film of NbB₂ (101̄1) on SrS (100)
functional: ML-r2SCAN+rVV10 with HSE06 band edges
remark: this method failed a lab check
φBn: 1.00 eV

zinc (Im3̄m), Pt in dilute solid solution
functional: ML-r2SCAN
solution energy E_sol (elemental solute reference): -1.15 eV

a-Ge₃₁Sn₉Se₆₀
functional: ML-r2SCAN with HSE06's shift
remark: a learned potential made the glass; this method failed a lab check
predicted Tauc band gap: 1.25 eV

NaAgMg4Sc2O8 (P63/mmc)
functional: ML-HSE06
predicted energy gap: 3.85 eV

film of ZrS (001) on Ca₃WO₆ (101̄), fit 2
functional: ML-r2SCAN+rVV10 with HSE06 band edges
remark: this method failed a lab check
φBn: 0.35 eV

amorphous Ca52Si48 oxynitride with 10% N
functional: an ML model of a learned potential
density: 3.07 g/cm³

neodymium carbodiimide (C2/m)
functional: ML-HSE06
clamped-ion dielectric permittivity ε(∞): 4.08

Ti₂Ga₃ deposited on AlGaN₂ (101̄0)
functional: ML-r2SCAN
interface energy E_int: 0.98 J m-2

a-Ge₀.₇₄Ta₀.₂Sc₀.₀₆O₁.₈₆N₀.₁₄
functional: ML-HSE06
remark: a learned potential made the glass
predicted band gap including tail states: 4.25 eV

Fe(AsF3)2(AsF6)2 (P21/c)
functional: ML-r2SCAN+U+rVV10
remark: without LO-TO splitting
ω_max(Γ): 773 1/cm

yttrium platinum antimonide Y₃Pt₃Sb₄ (I4̄3d), Pt vacancy
functional: ML-HSE06
remark: further charges may be stable
E(0/1−) - E_VBM: 0.32 eV

Sc2Pd (Pnma)
functional: ML-r2SCAN
electron-phonon resistivity at 300 K: 118 μΩ-cm